{"compound": "Rb2O2H2SeBr4", "space_group": "I-4, no. 82", "method": "ML-r²SCAN + SOC", "valence spin splitting [meV]": 12.5}
{"compound": "La2Al7Sn", "space_group": "P-4m2, no. 115", "method": "ML-DFT-r2SCAN", "width of hyperbolic range [eV]": 0.00}